Properties predicted by machine learning for materials that may not exist (not first-principles results).

Y9MnIn2 in P4/mmm by ML-r2SCAN -> electrical resistivity times electron mean free path (ρ·λ) for transport along the best axis 27.9 ×10⁻¹⁶ Ω m²
Ba3TcN4 in Pmn21 by ML-r2SCAN -> electrical resistivity times electron mean free path (ρ·λ) for transport along the best axis 175 ×10⁻¹⁶ Ω m²
tetragonal Mn<sub>2</sub>FeZnC in P4/mmm by ML-r2SCAN -> electrical resistivity times electron mean free path (ρ·λ) for transport along the best axis 22.8 ×10⁻¹⁶ Ω m²
monoclinic LaAgAl<sub>4</sub> in C2/m by ML-r2SCAN -> electrical resistivity times electron mean free path (ρ·λ) for transport along the best axis 20.2 ×10⁻¹⁶ Ω m²
orthorhombic Sr<sub>3</sub>Ti<sub>3</sub>In in Cmcm by ML-r2SCAN -> electrical resistivity times electron mean free path (ρ·λ) for transport along the best axis 31.0 ×10⁻¹⁶ Ω m²
monoclinic Ta<sub>2</sub>Ti<sub>3</sub>Nb<sub>3</sub>Mo<sub>2</sub> in P2<sub>1</sub>/m by ML-r2SCAN -> electrical resistivity times electron mean free path (ρ·λ) for transport along the best axis 9.3 ×10⁻¹⁶ Ω m²
tetragonal La<sub>2</sub>Ag<sub>3</sub>InAl<sub>4</sub> in P-4m2 by ML-r2SCAN -> electrical resistivity times electron mean free path (ρ·λ) for transport along the best axis 13.9 ×10⁻¹⁶ Ω m²
monoclinic La<sub>3</sub>Ni<sub>2</sub> in C2/m by ML-r2SCAN -> electrical resistivity times electron mean free path (ρ·λ) for transport along the best axis 17.8 ×10⁻¹⁶ Ω m²